Crystal & Symmetry & Theory & Estimated bandgap energy [eV] \\
\hline
Rb2CuTaTe2Se2 & Fdd2 & ML-r2SCAN+rVV10 & 1.80 \\
Cd$_3$SrBr$_8$ & No. 164 & ML-r2SCAN+rVV10 & 3.39 \\
AuPdCu$_4$GaAl & No. 6 & ML-r²SCAN & 0.00 \\
Ra$_4$RbO$_5$ & No. 12 & ML-r²SCAN & 0.00 \\
Co$_2$SiAs$_4$O$_{14}$ & No. 15 & ML-r2SCAN+U & 3.02 \\
TiCr$_4$Se$_8$ & No. 164 & ML-r²SCAN & 0.00 \\
Pt$_2$CoV$_6$ & No. 38 & ML-r²SCAN & 0.00 \\
BeMnCa$_2$Ba$_2$Po$_3$S$_3$ & No. 154 & ML-r2SCAN+rVV10 & 1.55 \\
RbIn2PaBr8 & P2/m & ML-r2SCAN+rVV10 & 0.97 \\
Ni$_7$Mn$_2$Y$_3$ & No. 166 & ML-r²SCAN & 0.00 \\
La$_8$Si$_5$ON$_{14}$ & No. 2 & ML-r²SCAN & 2.62 \\
Ti$_7$ZnSiSn$_2$Ir & No. 31 & ML-r²SCAN & 0.00 \\
Ga$_3$La$_7$N$_2$ & No. 182 & ML-r²SCAN & 0.00 \\
InIr$_2$Y$_2$ & No. 71 & ML-r²SCAN & 0.00 \\
Cu$_2$BN$_3$ & No. 9 & ML-r²SCAN & 0.00 \\
PuYO$_4$ & No. 14 & ML-r²SCAN & 0.94 \\